Machine-learning estimates for known or invented materials (not first-principles results):

[ML-r2SCAN+rVV10 with HSE06 band edges] AlGa5Si2Sb6 in P-1, Al_{Ga} defect, growth conditions giving the lowest defect formation energy (remark: further charges may be stable): formation energy (EF = Eg/2) = 0.00 eV
[ML-r2SCAN with HSE06 band edges] chalcopyrite CuBS2, Cr_{Cu} defect, growth conditions giving the lowest defect formation energy (remark: further charges may be stable): formation energy (EF = Eg/2) = 2.28 eV
[ML-r2SCAN+rVV10 with HSE06 band edges] SnCdSe2 in P3m1, Cd_{Se} defect, growth conditions giving the lowest defect formation energy (remark: further charges may be stable): formation energy (EF = Eg/2) = 1.89 eV
[ML-r2SCAN with HSE06 band edges] indium vanadate (InVO4) in P2/c, F_{O} defect, growth conditions giving the lowest defect formation energy (remark: further charges may be stable): formation energy (EF = Eg/2) = -0.81 eV
[ML-r2SCAN with HSE06 band edges] CaCuAsO4 in Imma, As_{Ca} defect, growth conditions giving the lowest defect formation energy (remark: further charges may be stable): formation energy (EF = Eg/2) = 1.73 eV
[ML-r2SCAN with HSE06 band edges] Ba3Sr4O7 in Immm, Sc on Sr's site, in the growth that favours it most (remark: further charges may be stable): formation energy (EF = Eg/2) = -0.54 eV
[ML-r2SCAN+rVV10 with HSE06 band edges] molybdenum ditelluride (MoTe2) in P63/mmc, Re_{Mo} defect, growth conditions giving the lowest defect formation energy (remark: further charges may be stable): formation energy (EF = Eg/2) = 0.71 eV
[ML-r2SCAN+rVV10 with HSE06 band edges] Sn3TeSe2 in P3m1, As_{Se} defect, growth conditions giving the lowest defect formation energy (remark: further charges may be stable): formation energy (EF = Eg/2) = 0.08 eV
[ML-r2SCAN with HSE06 band edges] CdAl4As4Se in R3m, N on As's site, in the growth that favours it most (remark: further charges may be stable): formation energy (EF = Eg/2) = 1.85 eV
[ML-r2SCAN with HSE06 band edges] Na2UW2O10 in P-1, U vacancy, in the growth that favours it most (remark: further charges may be stable): formation energy (EF = Eg/2) = 6.55 eV
[ML-r2SCAN+rVV10 with HSE06 band edges] Sr3Tb2Dy2Pb3S14 in P-6m2, S vacancy, in the growth that favours it most (remark: further charges may be stable): formation energy (EF = Eg/2) = 0.45 eV
[ML-r2SCAN with HSE06 band edges] Ca3Al3AsSi2O14 in P321, Si vacancy, in the growth that favours it most (remark: further charges may be stable): formation energy (EF = Eg/2) = 5.37 eV